Estimates, from a fitted model

Columns: ML-estimated formation energy [eV/atom]; ML-estimated bulk modulus B [GPa]
SbTe3 = -0.08 29
Se2O5F2 = -0.92 15
TmBr3 = -2.16 17
HfCd = -0.13 90
BrClCO = -0.49 7.4
Sr2ScCl7 = -2.68 28
Li3O = -1.52 46
Hg2H3Cl = -0.10 14
KDyAgF5 = -3.16 56
Nb10Al = -0.09 180
Li2Ge3O7 = -2.14 100
Ho2Se3 = -2.10 60
Ni13Si4 = -0.44 210
Re0.1Os0.9 = -0.07 410
SrRh0.25Ir1.75 = -0.29 150
Mg3Sn2 = -0.23 40
Mo6O11 = -2.02 240
EuPt3 = -0.76 160
H4Si = 0.03 3.5
Mo3O8 = -1.94 41
RbClO2F2 (space group Pca21) = -1.10 13
Fe3Rh = -0.08 160
Ca0.22Fe0.78O = -1.86 130
K7GdW4O16 = -2.47 41
antifluorite Be2Si = -0.08 100
MnN2 = 0.06 100
HoFeS3 = -1.45 80
Cs5HoMo4O16 (space group C2/c, monoclinic) = -2.39 28
Ni3MoO6 = -1.56 160
K3Tb2H9 = -0.48 27
BaY2Si2As2O13 = -2.92 110